crystal, symmetry, system, method, remark, result
crystalline Ta3NbN4 gate on a-SiO2, -, -, ML-r2SCAN, a learned potential made the glass; this method failed a lab check, effective work function 4.89 eV
Ga16Se7SO8, Cmce, -, ML-HSE06+D3, -, formation energy -1.07 eV/atom
glassy Sn-In-O (cation ratio Sn:In = 50:50), -, -, ML-r2SCAN, a learned potential made the glass, static dielectric constant 15.5
LaZnAlGe2, P3m1, (10-11) surface, ML-RPBE, -, adsorption energy of H by RPBE 0.00 eV
Sr8Pd2In, C2/m, (131) surface, ML-RPBE, -, adsorption energy of O by RPBE -2.39 eV
"glassy SiCN (atomic ratio Si:C:N = 6:86:8, 2.539 g/cm3)", -, -, ML-r2SCAN+rVV10, a learned potential made the glass, formation energy 0.46 eV/atom
Sn(O2)2, P4/mbm, -, ML-r2SCAN, -, electron effective mass 0.73 m_e
ZrSb3, Cmm2, -, ML-r2SCAN+D4, -, formation energy -0.42 eV/atom
Sc3HfH8, Cmmm, -, ML-r2SCAN, -, bulk modulus 113 GPa
rhombohedral CuGaO2(01-12) on top of monoclinic La2Si2O7(011), -, -, ML-r2SCAN+rVV10, this method failed a lab check, work of separation 0.80 J/m²
polar orthorhombic hafnia-structured HfO2(100)/Al3Sc(111) interface, -, -, ML-r2SCAN+rVV10 with HSE06 band edges, -, electron barrier 1.63 eV
LaTbMgGa, F-43m, -, ML-r2SCAN, -, bulk modulus 50.8 GPa
Y3V2Pd2N2, Cmcm, -, ML-r2SCAN, -, shear modulus 65 GPa
Fe3In, Fm-3m, (111) surface, ML-r2SCAN, -, surface energy 1.53 J/m2
trigonal ZrSe2(0001)/cubic Ar(111) interface, -, -, ML-r2SCAN+rVV10 with HSE06 band edges, -, valence offset (film less substrate) 5.16 eV
AlBaF5, Immm, (011) surface, ML-r2SCAN+rVV10, -, surface energy 0.59 J/m2
Sc2MoO6, P42/mnm, "(110) surface, from the bulk band edges", ML-HSE06, -, ionization potential 8.06 eV
amorphous Mg76Si24 oxynitride with 16% N, -, -, ML-r2SCAN, a learned potential made the glass, static dielectric constant 9.4
ordered ZnSe0.8S0.2, I-4m2, -, ML-evGW0, -, predicted band gap 3.06 eV
BiVSbO6, C2/c, -, ML-r2SCAN+U, -, predicted band gap 0.96 eV
"glassy Y–Al–Si–N (12 at.% Y, 8 at.% Al, 71 at.% Si and 9 at.% N, 2.429 g/cm3)", -, -, ML-r2SCAN+rVV10, a learned potential made the glass, formation energy -0.21 eV/atom
Ca2S3, I4_1md, -, ML-r2SCAN+rVV10, -, mean linear thermal expansion at 300 K 19.1 ppm/K
Cu3Ge2, P4/mbm, (110) surface, ML-r2SCAN, -, surface energy 0.78 J/m2
Mo(110) on Sc2O3(110) (bixbyite structure), -, -, ML-r2SCAN+rVV10 with HSE06 band edges, -, electron barrier 1.67 eV